Note: every value here is a machine-learned estimate of the named method's result; none was calculated or measured. Some random noise has been added.

For the EuSi2 (ThSi2 type)/Si(001) interface with interstitial scandium (remark: an idealized interface), the segregation energy (minimum dopant energy over interface sites minus its energy within the semiconductor) expected from estimated r2SCAN meta-GGA is -2.0 eV.
For a system consisting of the V(110)/Ti5Si3(10-10) (Mn5Si3 structure) boundary decorated with 11.9 atoms of fluorine per square nanometre (remark: not checked against measurements), the estimated r2SCAN meta-GGA relaxed work of separation (cost per unit area of detaching the film, with the impurity on the more favourable face) is about 0.27 J/m^2.
Using estimated r2SCAN+rVV10, we find that the interfacial work of separation (both surfaces relaxed, impurity retained by the one that binds it more strongly) for an overlayer of Ir(111) on LaPO4(001) (monazite structure) with oxygen at an areal density of 8.7 nm^-2 at the buried interface (remark: this method failed a lab check: a work of adhesion's change between two substrates) is about 0.7 J/m^2.
For the Sn_Ge substitutional defect located at the Ge(001)/TaNi2Ga boundary (remark: an idealized interface), the best-site segregation energy expected from estimated r2SCAN meta-GGA is 0.0 eV.
For a system consisting of the a-Hf0.7Ga0.3O1.85/SiGe3(001) heterointerface hosting the F_i defect (remark: an idealized interface; a learned potential made the glass), the estimated r2SCAN meta-GGA interface segregation energy (referenced to the dopant inside the semiconductor, negative if the best interface site attracts it) is about -0.84 eV.
Modelling a monovacancy with one Sn and three N substituted in its first shell in diamond-cubic Ge (Fd-3m) with estimated HSE06 hybrid DFT, one finds that the total binding energy (neutral cluster relative to all its separate neutral parts, positive if bound) is 5.5 eV.
The energy of segregation (dopant at the optimal interface site minus dopant in the semiconductor) for the WSi2 (MoSi2 type)/Si(001) interface with zirconium at an interstitial site (remark: an idealized interface), according to estimated r2SCAN meta-GGA, is -2.8 eV.
Applied to the interface between Ir(111) and Ru-terminated RuSi(111) (caesium chloride structure) containing chlorine at a dose of 4.6e14 cm^-2 (remark: not checked against measurements), estimated r2SCAN meta-GGA gives the work of separation (relaxed separated slabs minus the joined interface, per unit area, with the impurity on its preferred side) as 0.31 J/m^2.
For arsenic on a host lattice site at the buried interface of VGe2 (CrSi2 type)-covered SiGe(001) (remark: an idealized interface), the dopant segregation energy (best interface site relative to the semiconductor interior, negative if the interface is preferred) expected from estimated r2SCAN meta-GGA is -1.1 eV.
Going by estimated r2SCAN meta-GGA, the interface segregation energy for substitutional beryllium at the boundary between Si(111) and a film of CuAl (remark: an idealized interface) should be -1.7 eV.
Question: For the ZrC/Ge(110) heterointerface hosting a single arsenic atom replacing Ge (remark: an idealized interface), what is the segregation energy (final minus initial energy as the dopant leaves the semiconductor interior for the best interface site) in estimated r2SCAN meta-GGA? Answer: about -0.96 eV.
